A (10-12) slab of trigonal rubidium yttrium chromium oxide RbYCr2O8 (No. 164) (from the bulk band edges) was studied in ML-r2SCAN meta-GGA, where its ionization potential (IP) equals 7.81 eV.
The (001) surface of LiMgZn2GaO5 (P21) (from the bulk band edges) was studied in ML-r2SCAN meta-GGA, where its ionization potential (IP) equals 6.46 eV.
A (02-21) slab of rhombohedral Co3Fe4Nd6Si5O30 (No. 146) (from the bulk band edges) was studied in ML-HSE06 hybrid DFT (remark: 4f levels left out), where its ionization potential (IP) equals 7.37 eV.
The (010) surface of Ni2MoO5 (Cc) (from the bulk band edges) was studied in ML-HSE06 hybrid DFT, where its ionization potential (IP) equals 7.49 eV.
Within ML-HSE06 hybrid DFT, a (001) slab of monoclinic calcium gallium fluoride CaGaF5 (No. 14) (from the bulk band edges) is found to have an ionization potential (IP) of 10.51 eV.
Within ML-HSE06 hybrid DFT, the (010) surface of MnCrO4 (Cmcm) (from the bulk band edges) is found to have an ionization potential (IP) of 7.66 eV.
The (021) surface of Li2BeSe2 (Ibam) (from the bulk band edges) was studied in ML-r2SCAN+rVV10, where its ionization potential (IP) equals 5.32 eV.
The (0001) surface of LiZn2ScS4 (R3m) (from the bulk band edges) was studied in ML-r2SCAN meta-GGA, where its ionization potential (IP) equals 4.33 eV.
A (110) slab of orthorhombic manganese tin oxide Mn2SnO4 (No. 65) (from the bulk band edges) was studied in ML-r2SCAN meta-GGA, where its ionization potential (IP) equals 4.44 eV.
Within ML-r2SCAN meta-GGA, a (120) slab of orthorhombic LiHF2 (No. 58) (from the bulk band edges) is found to have an ionization potential (IP) of 9.51 eV.
Within ML-r2SCAN+U, a (011) slab of orthorhombic LaMn3P3O12 (No. 74) (from the bulk band edges) is found to have an ionization potential (IP) of 5.49 eV.
A (100) slab of cubic calcium titanium arsenide Ca4TiAs4 (No. 218) (from the bulk band edges) was studied in ML-HSE06 hybrid DFT, where its ionization potential (IP) equals 4.01 eV.
Within ML-r2SCAN meta-GGA, a (001) slab of orthorhombic MgBO2F (No. 61) (from the bulk band edges) is found to have an ionization potential (IP) of 7.81 eV.
Within ML-r2SCAN+rVV10, a (103) slab of orthorhombic bismuth aluminum sulfide BiAlS3 (No. 62) (from the bulk band edges) is found to have an ionization potential (IP) of 6.39 eV.
A (0001) slab of rhombohedral Bi6GeS10 (No. 166) (from the bulk band edges) was studied in ML-HSE06 hybrid DFT, where its ionization potential (IP) equals 6.39 eV.
Within ML-HSE06 hybrid DFT, a (010) slab of monoclinic Pr3Si2As4 (No. 14) (from the bulk band edges) (remark: 4f levels left out) is found to have an ionization potential (IP) of 4.54 eV.